## Mo3Zn3P8 (Pmm2, no. 25), (015) facet
ML-r2SCAN meta-GGA results
surface energy γ: 1.06 J/m^2

## CuAu(101)/K-ended KMgF3(001) (cubic perovskite type)
ML-r2SCAN+rVV10 with HSE06 band edges results
Schottky barrier Φ_n: 5.84 eV